Values estimated by a neural network for real and hypothetical materials (not first-principles results).

Q: What does ML-r²SCAN give for rhombohedral Li$_{4}$AlO$_{2}$ in R-3m?
A: The estimated band-gap energy is 0.00 eV.

Task: estimate the ML-r²SCAN result for monoclinic GePt$_{2}$O$_{4}$ in P2/m (temperature: 300 K).
Answer: lattice thermal conductivity κ$_{pure}$ of isotopically pure material 29.7 W/(m·K)

Q: What does ML-r²SCAN give for ScGa3N4 in P-43m (temperature: 300)?
A: The directionally averaged lattice thermal conductivity κ$_{l}$ at 300 K for a monoisotopic composition (Peierls–Boltzmann equation, r2SCAN) is 84 W/(m·K).

Task: estimate the ML-r2SCAN+rVV10 with HSE06 band edges result for the RuO$_{2}$ (110)/single-layer WSi$_{2}$N$_{4}$ junction (remark: this method failed a lab check).
Answer: n-type Schottky barrier height 2.06 eV